Machine-learning estimates for real and hypothetical materials (not simulated directly)

When the (10-10) surface of InTi3Cu2 (P63/mmc) is calculated with ML-RPBE, the E<sub>ads</sub>(H) from RPBE is -0.79 eV.

We ran ML-r2SCAN+rVV10 on Sb<sub>4</sub>Au<sub>5</sub> (#12) and found that its formation enthalpy is 0.03 eV per atom.

When a Rh(111) contact to single-layer HfS<sub>2</sub> is calculated with ML-r2SCAN+rVV10 with HSE06 band edges (remark: this method failed a lab check), the n-type SBH is 0.55 eV.

We ran ML-r2SCAN on Mg<sub>9</sub>Ni<sub>7</sub>Sn<sub>8</sub> (#216) and found that its elastic shear modulus is 40.5 GPa.

We ran ML-r2SCAN+rVV10 on amorphous Hf–Sr–O–N (34.5 at.% Hf, 4.3 at.% Sr, 37.4 at.% O and 23.9 at.% N) (remark: a learned potential made the glass) and found that its Young modulus is 143 GPa.

When the CdInAlTe<sub>4</sub>(310) surface (#82) is calculated with ML-r2SCAN, the surface formation energy is 0.41 J/m^2.

We ran ML-r2SCAN+rVV10 on I4/mmm Sr2TiO4(001) on I4/m Zr5Te4(110) (remark: this method failed a lab check) and found that its interfacial work of separation is 1.02 J/m^2.

We ran ML-r2SCAN+rVV10 on amorphous Hf<sub>16.3</sub>Zr<sub>8</sub>Ta<sub>7.7</sub>O<sub>67.9</sub> (remark: a learned potential made the glass) and found that its Young modulus is 134 GPa.

We ran ML-r2SCAN on amorphous Al<sub>21.8</sub>Si<sub>7.4</sub>Zr<sub>7.8</sub>O<sub>63</sub> (remark: a learned potential made the glass) and found that its low-frequency dielectric constant is 10.0.

We ran ML-r2SCAN on the Hf<sub>2</sub>CuSi(10-10) surface (#194) and found that its electron work function is 4.11 eV.

We ran ML-r2SCAN on the (10-11) surface of PrCd2 (P6/mmm) and found that its H adsorption energy (r2SCAN) is -0.42 eV.

We ran ML-r2SCAN on the (001) surface of Na6Li10Zr21Ir8O10 (P4/nmm) and found that its surface formation energy is 0.21 J/m^2.